These calculated values have been blurred a little, so none is exact

Q: What does approximate HSE06 give for the C<sub>Al</sub>–Zn<sub>Al</sub> complex in α-alumina in R-3c?
A: The binding energy (positive if they attract) (C_Al(+2) + Zn_Al(+1) → C_Al–Zn_Al(+3)) is 0.57 eV.

Task: estimate the approximate HSE06 result for the Mg<sub>Zn</sub>–N<sub>O</sub> complex in IGZO in P2/m (ordered arrangement of the alloy atoms).
Answer: binding energy (positive if they attract) (Mg_Zn(0) + N_O(-1) → Mg_Zn–N_O(-1)) -0.45 eV

Task: estimate the approximate HSE06 result for the Ga<sub>Hf</sub>–Si<sub>Hf</sub> complex in HZO in Pc (ordered arrangement of the alloy atoms) (remark: some electrons of Ga_Hf–Si_Hf(-3) may be the host's own; some electrons of Si_Hf(-2) may be the host's own).
Answer: binding energy (positive if they attract) (Ga_Hf(-1) + Si_Hf(-2) → Ga_Hf–Si_Hf(-3)) 0 eV

Q: What does approximate HSE06 give for Zr on Si's site next to interstitial F in α-quartz SiO2 in P3221 (remark: Zr_Si–F_i can rearrange into a lower defect; F_i can rearrange into a lower defect)?
A: The binding energy (positive if they attract) (between neutral defects) is 0.45 eV.

Q: What does approximate HSE06 give for the Al<sub>Hf</sub>–S<sub>O</sub> complex in monoclinic hafnium oxide in P2<sub>1</sub>/c (remark: a level of Al_Hf–S_O may be missing)?
A: The binding energy (positive if they attract) (Al_Hf(-1) + S_O(+4) → Al_Hf–S_O(+3)) is 3.7 eV.

Task: estimate the approximate HSE06 result for Ge on Si's site next to Zn on Si's site in diamond cubic Si in Fd-3m.
Answer: binding energy (positive if they attract) (Ge_Si(0) + Zn_Si(-1) → Ge_Si–Zn_Si(-1)) -0.06 eV

Task: estimate the approximate HSE06 result for the B<sub>Ge</sub>–F<sub>i</sub> complex in alpha-germanium.
Answer: binding energy (positive if they attract) (B_Ge(-1) + F_i(-1) → B_Ge–F_i(-2)) -0.62 eV

Task: estimate the approximate HSE06 result for the Zn<sub>Al</sub>–Zr<sub>Al</sub> complex in wurtzite aluminum nitride in P6<sub>3</sub>mc.
Answer: binding energy (positive if they attract) (Zn_Al(-1) + Zr_Al(0) → Zn_Al–Zr_Al(-1)) 0.16 eV

Task: estimate the approximate HSE06 result for As on Si's site next to Ge on Si's site in 4H-SiC in P63mc.
Answer: binding energy (positive if they attract) (Fermi level at mid-gap) -0.38 eV

Q: What does approximate HSE06 give for the Be<sub>Ga</sub>–Li<sub>Ga</sub> complex in hexagonal gallium nitride (remark: the host may rearrange around Be_Ga–Li_Ga(0))?
A: The binding energy (positive if they attract) (between neutral defects) is 1.71 eV.

Q: What does approximate HSE06 give for Ta on Zr's site next to a vacancy of O in monoclinic ZrO2 in P21/c?
A: The binding energy (positive if they attract) (between neutral defects) is 1.04 eV.

Q: What does approximate HSE06 give for the C<sub>P</sub>–Si<sub>In</sub> complex in zinc-blende indium phosphide in F-43m?
A: The binding energy (positive if they attract) (between neutral defects) is 1.91 eV.

Task: estimate the approximate HSE06 result for the Si<sub>Al</sub>–V<sub>As</sub> complex in zinc-blende aluminum arsenide in F-43m (remark: Si_Al–v_As can rearrange into a lower defect).
Answer: binding energy (positive if they attract) (Si_Al(+1) + v_As(-1) + e⁻ → Si_Al–v_As(-1)) 1.34 eV

Task: estimate the approximate HSE06 result for Ge on Ga's site next to Zr on Ga's site in beta-Ga2O3 in C2/m.
Answer: binding energy (positive if they attract) (Fermi level at the conduction band's bottom) -0.29 eV

Q: What does approximate HSE06 give for the Ca<sub>La</sub>–Hf<sub>Al</sub> complex in rhombohedral perovskite lanthanum aluminate?
A: The binding energy (positive if they attract) (Ca_La(-1) + Hf_Al(+1) → Ca_La–Hf_Al(0)) is 0.71 eV.

Q: What does approximate HSE06 give for the Si<sub>La</sub>–V<sub>La</sub> complex in A-lanthanum oxide (remark: the host may rearrange around Si_La–v_La(-4); Si_La–v_La(-4) may not be converged; Si_La–v_La can rearrange into a lower defect)?
A: The binding energy (positive if they attract) (Si_La(-1) + v_La(-3) → Si_La–v_La(-4)) is 0.38 eV.